Approximate values from a learned model for possibly hypothetical materials (not simulated directly).

When Ti3Te7 (#11) is calculated with ML-r²SCAN+rVV10, the A^U is 1.34. We ran ML-DFT (r2SCAN) on AlGa2CuAg4 (#160) and found that its A^U is 4.7. We ran ML-DFT (r2SCAN) on Ti4AlSn (#12) and found that its A^U is 1.08. When ScNi4Ag (#141) is calculated with ML-DFT (r2SCAN), the A^U is 0.157. When CsLaZnPb3Se4S2 (P21/c) is calculated with ML-r²SCAN+rVV10, the A^U is 0.84. We ran ML-DFT (r2SCAN) on W4SnC2S (P-6m2) and found that its A^U is 0.61. We ran ML-DFT (r2SCAN) on ScNbFeGe2 (#12) and found that its A^U is 0.35. We ran ML-DFT (r2SCAN) on BaPdSO6 (#149) and found that its A^U is 1.51. When SrAl3Ge2 (#166) is calculated with ML-DFT (r2SCAN), the A^U is 0.75. We ran ML-DFT (r2SCAN) on LaRuAuGa (#129) and found that its A^U is 1.37. We ran ML-r²SCAN+rVV10 on Sc5Te8 (#12) and found that its A^U is 0.53. When KCo9AgSb (#160) is calculated with ML-DFT (r2SCAN), the A^U is 2.83. We ran ML-DFT (r2SCAN) on Y4Ga2Sb (#122) and found that its A^U is 0.49. We ran ML-DFT (r2SCAN) on hexagonal chlorapatite Ca5(PO4)3Cl and found that its A^U is 0.114. When AgHf4N3 (#166) is calculated with ML-DFT (r2SCAN), the A^U is 0.30. When HfCd2Se4 (#55) is calculated with ML-r²SCAN+rVV10, the A^U is 0.92.